Surrogate-model predictions for real and hypothetical materials (not simulated directly).

crystal	space group	functional	remark	highest optical phonon frequency at Γ [1/cm]
Tl3Sc3HfS8	R-3m	ML-r²SCANh	without LO-TO splitting	346
orthorhombic lanthanum vanadium oxide LaV₃O₆	No. 19	ML-r²SCAN+U	without LO-TO splitting	685
orthorhombic rubidium tetrafluorozincate	No. 21	ML-r²SCAN+rVV10	without LO-TO splitting	452
hexagonal La₄VOS₆	No. 186	ML-r²SCAN	without LO-TO splitting	404
monoclinic Li₂SbO₃	No. 12	ML-r²SCAN	without LO-TO splitting	638
triclinic BaIn₂GeTe₆	No. 1	ML-r²SCANh	without LO-TO splitting	229
CrGe3F15	R-3c	ML-r²SCAN+U	without LO-TO splitting	764
monoclinic mercury gallium sulfide Hg₃Ga₂S₆	No. 5	ML-r²SCAN+rVV10	without LO-TO splitting	369